Surrogate-model predictions (not simulated directly)

Q: What does ML-r²SCAN+rVV10 give for a V(110)/ZnF2(100) (rutile structure) stack (remark: this method failed a lab check)?
A: The min(W_sep, 2γ_metal) is 2.0 J/m2.

Q: What does ML-r²SCAN with HSE06 band edges give for the point defect Y_Zr in ZrO2 (No. 14) (remark: further charges may be stable)?
A: The transition level ε(−1/0) measured down from the CBM is 4.5 eV.

Task: estimate the ML-r²SCAN+rVV10 result for Hf3Cu2Ge6SeS18 (No. 14).
Answer: net spin moment 0.00 μ_B/atom

Task: estimate the ML-r2SCAN result for Eu2V2CrCdO12 (No. 2).
Answer: saturation magnetization 0.59 T

Q: What does ML-r2SCAN give for ZrFe35N42 (No. 1)?
A: The density of states at the Fermi energy is 0.27 per eV per atom.

Q: What does ML-r2SCAN give for LaCu2Bi2 (P21/m)?
A: The absorptive part of the interband relative permittivity at 0.75 eV is 28.

Q: What does ML-r²SCAN+rVV10 give for CaYAuTe3 (No. 62) (temperature: 300 K)?
A: The C_V per unit volume is 1.4 MJ/(m³ K).

Task: estimate the ML-r2SCAN result for Cr3FeRu12 (No. 123).
Answer: predicted E_gap with SO coupling 0.0 eV